# Learned estimates of DFT results for possibly hypothetical materials

Formula	Space group	System	Theory	Remark	Result
ScNiSb	F-43m, No. 216	substitutional N on the Sb site	ML-HSE06	further charges may be stable	(0/-) charge transition level above the VBM 0.14 eV
YPd4Pt	C2/m, No. 12	-	ML-r²SCAN	-	ħω_p 4.21 eV
Ta9InCu2SiAu2	I4/mmm, No. 139	-	ML-r²SCAN	-	predicted bandgap energy 0.00 eV
amorphous La0.7Y0.3O1.29N0.14 on monolayer WS2	-	-	ML-r²SCAN with hybrid band edges	a learned potential made the glass; this method failed a lab check	electron barrier height 2.85 eV
crystalline AlCr gate on a-HfO2	-	-	ML-r²SCAN	a learned potential made the glass	work of separation W_sep without relaxation 2.45 J/m2
Ni4Zn3Si	P4/mmm, No. 123	-	ML-r²SCAN	-	incompressibility 181 GPa
CuNiSe2	Pc	-	ML-HSE06	-	predicted bandgap energy 0.00 eV
InGaAs2 (001) covered by Nb4N5	-	-	ML-r²SCAN with HSE06 band edges	this method failed a lab check	n-type barrier height 0.03 eV
AgPt9In2	P4/mmm	Ag and In on each other's sites, charge: 0	ML-r²SCAN	-	ΔE for site exchange of a nearby atom pair -0.15 eV
Sn2GeTe3	Cmc2_1, No. 36	temperature: 300	ML-r²SCAN+rVV10	-	κL (avg., isotopically pure, 300 K, r2SCAN-BTE) 1.10 W/m-K
orthorhombic K2PtS2 (011)/tetragonal InPS4 (100) heterostructure	-	-	ML-r²SCAN+rVV10 with HSE06 band edges	-	valence-band offset (K2PtS2 minus InPS4) 2.28 eV
Ba3Sr4O7	Immm, No. 71	substitutional Cl on the O site	ML-HSE06	further charges may be stable	(+/0) charge transition level above the VBM 3.88 eV
Mo	Im-3m	dilute Ir solute	ML-r²SCAN	-	solution energy relative to the elemental solute 0.34 eV
Nd5NiS4(011) surface	C2/m, No. 12	-	ML-r²SCAN	-	surface energy γ 0.92 J/m2
zirconium	P6_3/mmc, No. 194	tin dissolved at low concentration	ML-r²SCAN	-	solution energy relative to the elemental solute -1.29 eV
melt-quenched amorphous Si28.9Y9.6O40N21.5	-	-	ML-HSE06	a learned potential made the glass	predicted bandgap with tail states 4.54 eV